To the reader: each result here is what a machine-learned model estimates the named functional would give, not a calculation or measurement. Some random noise has been added.

ML-HSE06 stepwise interstitial binding energy for germanium containing a single Al interstitial attached to a dopant-vacancy complex of composition B2V (remark: all defects neutral): about 6.2 eV.
Next is a cluster of two B and one Zn substituted next to a vacancy in germanium (remark: all defects neutral), where ML-HSE06 puts the cumulative binding energy at about 1.15 eV.
According to ML-HSE06, the interstitial detachment energy (cost of moving the added interstitial far from the cluster, all species neutral) for a complex of one vacancy and three Bi on adjoining lattice sites in Si (Fd-3m) with an extra Al atom between lattice sites attached equals 2.6 eV.
With ML-HSE06, the defect-pair binding energy (all species neutral, positive for attraction) for the Ru interstitial adjacent to W at a site normally held by Si in Si (Fd-3m) is 1.4 eV.
The ML-HSE06 functional places the neutral-state binding energy for a defect pair in Si (Fd-3m) with Te occupying one Si site next to a single Pd interstitial at about 0.9 eV.
With ML-HSE06, the incremental binding energy (separate cluster and interstitial minus the combined complex, all neutral) for the Cr interstitial added to the Se2V cluster in silicon is about 1.5 eV.
